| Formula | Symmetry | Theory | Optical reflectivity R at 650 nm [%] |
|---|---|---|---|
| CaZn4 | No. 12 | ML-r²SCAN | 72.8 |
| Ba8Sr14La7SmMg2 | No. 162 | ML-r²SCAN | 61.8 |
| Ti3MoMn2 | P4/mmm | ML-r²SCAN | 55.5 |
| Ba2AuAl3 | No. 69 | ML-r²SCAN | 57.5 |
| HfZrZn3Ni | P-1 | ML-r²SCAN | 53.4 |
| BaSr2Mg | No. 99 | ML-r²SCAN | 65.0 |
| ScRhSi | No. 189 | ML-r²SCAN | 50.2 |
| Sr3CaCuSn9Ru4 | No. 194 | ML-r²SCAN | 47.0 |
| Sr2Pd4Mn3P | No. 115 | ML-r²SCAN | 53.4 |
| Ca3Ag2P4 | No. 12 | ML-r2SCAN+rVV10 | 34.5 |
| La4PtAu | No. 11 | ML-r²SCAN | 66.8 |
| Ba2Ca3 | Cmce | ML-r²SCAN | 66.4 |
| Hf4Ir2InSi | No. 115 | ML-r²SCAN | 49.4 |
| Mg2AlNi2Pd | No. 65 | ML-r²SCAN | 62.0 |
| Ba3Pd4Zn2 | No. 12 | ML-r²SCAN | 47.3 |
| Y3Au4B4C3 | I4/mmm | ML-r²SCAN | 43.2 |
| Hf2CaRh3 | No. 123 | ML-r²SCAN | 52.3 |
| WPt6Sr | No. 123 | ML-r²SCAN | 59.7 |
| WRh12Sn3 | No. 123 | ML-r²SCAN | 66.8 |
| W6GeSb | Pm-3 | ML-r²SCAN | 56.1 |
| Mg2Ga6Sb4P3Ir3 | No. 65 | ML-r²SCAN | 43.2 |
| Nb2CuSi2 | No. 12 | ML-r²SCAN | 52.0 |
| ZnInGaGe | Pmm2 | ML-r²SCAN | 78.3 |
| SnAu6Zn8 | No. 148 | ML-r²SCAN | 66.1 |